- C24H16Ba2N14O6 in P-1: ML-r2SCAN+rVV10 shifted to the HSE06 gap refractive index at a wavelength of 589 nm 1.9
- Pr3Tl2ZnTe3Cl7 in P1, temperature: 300 K: ML-r2SCAN+rVV10 C_V per unit volume 1.3 MJ/(m³ K)
- GdNbO4 in I41/amd: ML-r2SCAN with spin–orbit coupling valence-band spin-splitting coefficient α 0.000 eV Å
- Al7In21Ga4As32 (aluminum indium gallium arsenide) in F-43m, interstitial B atom: ML-r2SCAN+rVV10, against HSE06's band edges depth of the defect's deepest level from the nearer band edge 0.30 eV
- Cs2HfIBr5 in I4mm: ML-r2SCAN+rVV10 cohesive energy E_c 3.7 eV/atom
- Tl3Se4 (thallium selenide) in I-43d: ML-r2SCAN meta-GGA ε_2^inter(1.25 eV) 4.8
- Ir6Zn5Ge (iridium zinc germanide) in Cmmm: ML-r2SCAN meta-GGA product of electrical resistivity ρ and carrier mean free path λ 10 ×10⁻¹⁶ Ω m²
- ScO(OH) (scandium oxyhydroxide) in Pnma: ML-r2SCAN meta-GGA vib. free energy (298 K) 115 meV per atom